# ML estimates for materials that may not exist

[ML-r2SCAN] MgY₂Sr₃Te₆S in C2/m, (312̄) slab: E_surf = 0.35 J/m²
[ML-r2SCAN] WSi2 on H-terminated diamond(110): areal energy density of the interface = 1.46 J/m²
[ML-r2SCAN] Pd₃Zn₂ in C2/c: predicted energy gap = 0.00 eV
[ML-r2SCAN] Be₃BaSe₄ in R3m, (0001) slab: ionisation energy = 3.36 eV
[ML-r2SCAN+rVV10] glassy WO₃–HfO₂–TiO₂ (61 mol% WO₃, 33 mol% HfO₂, 6 mol% TiO₂) (remark: a learned potential made the glass): energy of formation = -2.70 eV per atom
[ML-r2SCAN+rVV10] SrSiSb2 in I-42d, (110) surface: ionisation energy = 3.99 eV
[ML-r2SCAN] Cr₃NiB₉W₄ in Imm2, (010) slab: electron work function = 4.74 eV
[ML-r2SCAN] InNbLaSr in F4̄3m: rigidity modulus = 21.3 GPa